Compound; Method; Remark; Work of separation (WoS) [J m-2]
BaF2(111) deposited on LuVO4(100); ML-r2SCAN+rVV10; this method failed a lab check; 0.89
Fm-3m CsF(100) on I41/amd YPO4(110); ML-r2SCAN+rVV10; this method failed a lab check; 0.64
Pt(111) deposited on MnTe(10-10); ML-r2SCAN+rVV10; this method failed a lab check; 2.11
I4/mcm SrS2(112) on Fm-3m NdN(100); ML-r2SCAN+rVV10; this method failed a lab check; 0.88
P4/nmm ZrSiSe(001) on P42/mnm SnO2(101); ML-r2SCAN+rVV10; this method failed a lab check; 0.49
Pd3Sn(100) deposited on AlGaN2(100) [wurtzite (11-20)]; ML-r2SCAN+rVV10; this method failed a lab check; 2.41
NbTe4(100) deposited on HfTe3(001); ML-r2SCAN+rVV10; this method failed a lab check; 0.27
ZrS(001) deposited on Ti5Si3(0001); ML-r2SCAN+rVV10; this method failed a lab check; 1.98
I-42d CaGeN2(110) on P63/mmc BaAgP(0001); ML-r2SCAN+rVV10; this method failed a lab check; 0.95
Bi(01-12) deposited on CuScO2(11-20); ML-r2SCAN+rVV10; this method failed a lab check; 0.57
TaO2(100) deposited on Tl2PtCl6(110); ML-r2SCAN+rVV10; this method failed a lab check; 0.77
NbGe2(10-10) deposited on Pb2OClF(001), fit 4; ML-r2SCAN+rVV10; this method failed a lab check; 1.10
R-3m Bi2Se3(0001) on Im-3m Fe(110); ML-r2SCAN+rVV10; this method failed a lab check; 2.02
La3TaO7(001) deposited on CuScS2(11-20); ML-r2SCAN+rVV10; this method failed a lab check; 1.42
P-3m1 SiTe2(0001) on I-42d AgInS2(101), fit 2; ML-r2SCAN+rVV10; this method failed a lab check; 0.28
W2B(001) deposited on HoN(100); ML-r2SCAN+rVV10; this method failed a lab check; 2.50